Surrogate-model predictions

Co₂MnSn(100)/hexagonal Co(0001) junction; ML-estimated r2SCAN+rVV10; work of separation: 4.4 J/m²
TaS₂(0001)/Ni₃Se₂(011̄2) junction; ML-estimated r2SCAN+rVV10; work of separation: 0.3 J/m²